Learned estimates of DFT results for real and hypothetical materials:

ML-r2SCAN+rVV10 shifted to the HSE06 gap gives K8HfZrSn2S12 (Cm) a long-wavelength refractive index of 2.09.